Estimates, from a fitted model

Columns: ML-estimated direct band gap [electron-volts]; ML-estimated Vickers hardness H_V [GPa]; ML-estimated formation enthalpy [eV/atom]
GaWN$_3$ | 2.96, 10.5, -0.32
Mg$_{0.15}$Cu$_{0.85}$F$_2$ | 4.05, 3.49, -2.16
ZnCu$_2$B$_2$O$_6$ (#14) | 2.79, 7.8, -1.85
Mg$_{0.78}$Fe$_{0.22}$O | 3.41, 8.6, -2.74
Ba$_{0.07}$Sr$_{0.93}$TiO$_3$ | 3.70, 8.9, -3.47
SrTmAgSe3 | 2.44, 1.72, -1.68
Ni$_{0.94}$Cr$_{0.06}$WO$_4$ | 2.85, 7.8, -1.97
Nd$_{0.8}$Y$_{1.2}$Te$_3$ (#62) | 0.79, 1.94, -1.65